Surrogate-model predictions

surrogate r2SCAN+rVV10 gives an IrSi(011) [Pnma]/SrPd2(100) [Fd-3m] junction a work of separation per unit area of 2.84 J/m². surrogate r2SCAN+rVV10 gives an YAg(111) [Pm-3m]/Ag2SO4(001) [Fddd] junction (remark: this method failed a lab check: work of separation) a work of separation per unit area of 2.58 J/m². surrogate r2SCAN+rVV10 gives a RbSmSe2(0001) [R-3m]/MgAl2Se4(0001) [R-3m] junction a work of separation per unit area of 0.19 J/m². surrogate r2SCAN+rVV10 predicts that a TiTc(100) [Pm-3m]/Ti2O(0001) [P-3m1] junction has a work of separation per unit area of 5.86 J/m².